Estimates for ideal, clean interfaces

[ML-predicted r2SCAN+rVV10] cubic C(110)/CeO2(111) stack: W_sep = 1.5 J/m²
[ML-predicted r2SCAN+rVV10] Cu(111)/RbBr(110) stack (remark: this method failed a lab check: work of separation): W_sep = 0.4 J/m²
[ML-predicted r2SCAN+rVV10] Sn(101)/Mo2B(211) stack: W_sep = 2.7 J/m²
[ML-predicted r2SCAN+rVV10] TaS3(10-2)/BaTe2(112) stack (remark: this method failed a lab check: work of separation): W_sep = 0.4 J/m²
[ML-predicted r2SCAN+rVV10] cubic CdSe(110)/Rh2S3(001) stack: W_sep = 0.8 J/m²
[ML-predicted r2SCAN+rVV10] TiAl(101)–layered boron nitride-type BN(0001) interface (remark: this method failed its lab check): W_sep = 0.3 J/m²
[ML-predicted r2SCAN+rVV10] Ru7B3(10-10)/CuSbS2(100) stack (remark: this method failed a lab check: work of separation): W_sep = 2.3 J/m²
[ML-predicted r2SCAN+rVV10] CuTe(001)/MnGa(001) stack: W_sep = 1.6 J/m²
[ML-predicted r2SCAN+rVV10] YAg(111)/TiSe(10-10) stack: W_sep = 1.5 J/m²
[ML-predicted r2SCAN+rVV10] Fd-3m SrPd2(111) on Pm-3m YPt3(111): W_sep = 2.9 J/m²
[ML-predicted r2SCAN+rVV10] TbVO4(100)/CaAgAs(0001) stack: W_sep = 1.1 J/m²
[ML-predicted r2SCAN+rVV10] PtS(110)/MgO(100) stack: W_sep = 0.6 J/m²